Surrogate-model predictions

Q: What does estimated r2SCAN+rVV10 give for Ca(111)/YGe(111)?
A: The separation work is 1.4 J/m^2.

Task: estimate the estimated r2SCAN+rVV10 result for HfRu(110)/MnAs(10-11).
Answer: separation work 3.1 J/m^2

Task: estimate the estimated r2SCAN+rVV10 result for TaS3(10-2)/NiSi(011).
Answer: separation work 1.1 J/m^2

Q: What does estimated r2SCAN+rVV10 give for P-4m2 AlGaAs2(100) [zincblende (110)] on Immm RbO(001)?
A: The separation work is 0.4 J/m^2.

Task: estimate the estimated r2SCAN+rVV10 result for TiAl3(112)/NbTe2(20-1).
Answer: separation work 1 J/m^2

Q: What does estimated r2SCAN+rVV10 give for Nb3Al2C(100)/Zn(0001)?
A: The separation work is 2.7 J/m^2.

Q: What does estimated r2SCAN+rVV10 give for Sc2C(0001)/VB2(10-12)?
A: The separation work is 3.4 J/m^2.

Task: estimate the estimated r2SCAN+rVV10 result for TiN(100)/NaLuS2(10-14) (remark: this method failed a lab check: work of separation).
Answer: separation work 0.7 J/m^2

Q: What does estimated r2SCAN+rVV10 give for LuIr2(111)/YH2(110)?
A: The separation work is 2.6 J/m^2.

Q: What does estimated r2SCAN+rVV10 give for Fd-3m YNi2(100) on P4/nmm BaHBr(001) (remark: this method failed a lab check: work of separation)?
A: The separation work is 0.6 J/m^2.

Q: What does estimated r2SCAN+rVV10 give for InAs(100)/BaZrO3(100)?
A: The separation work is 1.1 J/m^2.

Q: What does estimated r2SCAN+rVV10 give for BaSiN2(010)/CaF2(110)?
A: The separation work is 0.6 J/m^2.

Task: estimate the estimated r2SCAN+rVV10 result for NiAs(10-11)/Zr(0001).
Answer: separation work 4 J/m^2

Q: What does estimated r2SCAN+rVV10 give for MoP(0001)/NbTe4(110)?
A: The separation work is 2.7 J/m^2.

Task: estimate the estimated r2SCAN+rVV10 result for P63/mcm Ti5Si3(10-11) on Cmc21 Rb2Se3(010) (remark: this method failed a lab check: work of separation).
Answer: separation work 2.4 J/m^2

Q: What does estimated r2SCAN+rVV10 give for R-3 CaPdF6(01-12) on Pnnm OsP2(001)?
A: The separation work is 3 J/m^2.